Estimated by a model fitted to DFT

formula	system	method	result
3C-SiC	Ru on C moving with a neighbouring V_C with charge +2	ML-estimated r2SCAN	migration enthalpy 5.08 eV
baddeleyite-type HfO2	complex of lithium replacing a hafnium atom and zirconium replacing a hafnium atom	ML-estimated HSE06	binding energy of the pair in charge state 0 0.06 eV